At the ML-r2SCAN+rVV10 with HSE06 band edges level, the InSb(111)A/TlInTe2(110) heterojunction shows an Ev(InSb) - Ev(TlInTe2) of 0.58 eV.
According to ML-r2SCAN+rVV10 with HSE06 band edges, the GeS2(001)/SrSe(100) heterojunction has an Ev(GeS2) - Ev(SrSe) of -2.07 eV.
According to ML-r2SCAN+rVV10 with HSE06 band edges, the cubic CdS(110)/Si(110) heterojunction, coincidence cell 2 has an Ev(CdS) - Ev(Si) of -1.57 eV.
At the ML-r2SCAN+rVV10 with HSE06 band edges level, the CaPtF6(10-11)/SiC(110) (F-43m) heterojunction, coincidence cell 3 shows an Ev(CaPtF6) - Ev(SiC) of -2.40 eV.
According to ML-r2SCAN+rVV10 with HSE06 band edges, the RuIn3(100)/Cu2ZnGeS4(001) heterojunction has an Ev(RuIn3) - Ev(Cu2ZnGeS4) of 0.80 eV.
At the ML-r2SCAN+rVV10 with HSE06 band edges level, the HfSe2(0001)/K2PtCl4(001) heterojunction shows an Ev(HfSe2) - Ev(K2PtCl4) of -0.13 eV.
According to ML-r2SCAN+rVV10 with HSE06 band edges, Fm-3m SnTe(110) on Fm-3m SrF2(110) has an Ev(SnTe) - Ev(SrF2) of 5.60 eV.
According to ML-r2SCAN+rVV10 with HSE06 band edges, R-3m RbLaS2(0001) on R-3m RbPrSe2(0001) (remark: 4f levels left out) has an Ev(RbLaS2) - Ev(RbPrSe2) of -0.57 eV.
At the ML-r2SCAN+rVV10 with HSE06 band edges level, the LaOS(201)/SrTiO3(110) heterojunction shows an Ev(LaOS) - Ev(SrTiO3) of 2.24 eV.
According to ML-r2SCAN+rVV10 with HSE06 band edges, the KCuO2(110)/GdGaO3(001) heterojunction, coincidence cell 2 (remark: 4f levels left out) has an Ev(KCuO2) - Ev(GdGaO3) of -0.34 eV.
At the ML-r2SCAN+rVV10 with HSE06 band edges level, the CsAu(110)/rhombohedral Al2O3(01-12) heterojunction shows an Ev(CsAu) - Ev(Al2O3) of 3.25 eV.
According to ML-r2SCAN+rVV10 with HSE06 band edges, F-43m CdS(110) on I41/amd YPO4(100) has an Ev(CdS) - Ev(YPO4) of 2.39 eV.
At the ML-r2SCAN+rVV10 with HSE06 band edges level, Cm InGa3N4(010) [wurtzite (11-20)] on R3m BaTiO3(11-20) shows an Ev(InGa3N4) - Ev(BaTiO3) of 2.04 eV.
According to ML-r2SCAN+rVV10 with HSE06 band edges, F-43m TiPtGe(100) on C2/c BiVO4(010) has an Ev(TiPtGe) - Ev(BiVO4) of 2.40 eV.
At the ML-r2SCAN+rVV10 with HSE06 band edges level, the Sr2B2O5(001)/KZnF3(100) heterojunction shows an Ev(Sr2B2O5) - Ev(KZnF3) of 1.29 eV.
According to ML-r2SCAN+rVV10 with HSE06 band edges, Fm-3m Rb2O(100) on I-42d CuInSe2(101) has an Ev(Rb2O) - Ev(CuInSe2) of 0.18 eV.
According to ML-r2SCAN+rVV10 with HSE06 band edges, the Sr3As4(010)/SnO2(110) heterojunction has an Ev(Sr3As4) - Ev(SnO2) of 3.14 eV.
According to ML-r2SCAN+rVV10 with HSE06 band edges, R3m Sb2TeSe2(0001) on R-3m YOF(0001) has an Ev(Sb2TeSe2) - Ev(YOF) of 2.46 eV.
At the ML-r2SCAN+rVV10 with HSE06 band edges level, Immm RbO(001) on Pm-3m SrTiO3(110) shows an Ev(RbO) - Ev(SrTiO3) of 2.48 eV.
According to ML-r2SCAN+rVV10 with HSE06 band edges, the CaMoO4(001)/Lu2O3(110) heterojunction has an Ev(CaMoO4) - Ev(Lu2O3) of -1.26 eV.
At the ML-r2SCAN+rVV10 with HSE06 band edges level, the Y3TaO7(010)/CaMoO4(001) heterojunction shows an Ev(Y3TaO7) - Ev(CaMoO4) of 1.76 eV.
According to ML-r2SCAN+rVV10 with HSE06 band edges, the SrNb2O6(010)/GaBO3(10-11) heterojunction has an Ev(SrNb2O6) - Ev(GaBO3) of 0.33 eV.
At the ML-r2SCAN+rVV10 with HSE06 band edges level, the Na3Sb(10-10)/trigonal SiO2(01-11) heterojunction shows an Ev(Na3Sb) - Ev(SiO2) of 5.44 eV.
At the ML-r2SCAN+rVV10 with HSE06 band edges level, the InN(11-20)/SnO2(110) heterojunction shows an Ev(InN) - Ev(SnO2) of 1.76 eV.
At the ML-r2SCAN+rVV10 with HSE06 band edges level, the WSe2(0001)/Li2ZrF6(10-10) heterojunction shows an Ev(WSe2) - Ev(Li2ZrF6) of 5.43 eV.
At the ML-r2SCAN+rVV10 with HSE06 band edges level, the Y2GeO5(20-1)/CdP2(100) heterojunction, coincidence cell 3 shows an Ev(Y2GeO5) - Ev(CdP2) of -2.91 eV.
According to ML-r2SCAN+rVV10 with HSE06 band edges, the SrF2(110)/hexagonal CuInO2(11-20) heterojunction has an Ev(SrF2) - Ev(CuInO2) of -4.40 eV.
At the ML-r2SCAN+rVV10 with HSE06 band edges level, I-42d CuAlSe2(110) on Pnna GeAsSe(001) shows an Ev(CuAlSe2) - Ev(GeAsSe) of 0.44 eV.
According to ML-r2SCAN+rVV10 with HSE06 band edges, the PbTe(110)/Bi2Te3(0001) heterojunction has an Ev(PbTe) - Ev(Bi2Te3) of 0.56 eV.
According to ML-r2SCAN+rVV10 with HSE06 band edges, the GeSe(001)/HfSiO4(101) heterojunction has an Ev(GeSe) - Ev(HfSiO4) of 2.77 eV.
At the ML-r2SCAN+rVV10 with HSE06 band edges level, the CaF2(111)/Y3TaO7(110) heterojunction shows an Ev(CaF2) - Ev(Y3TaO7) of -2.86 eV.
At the ML-r2SCAN+rVV10 with HSE06 band edges level, R-3c Cr2O3(0001) on P63/mmc TlInS2(0001) shows an Ev(Cr2O3) - Ev(TlInS2) of -1.83 eV.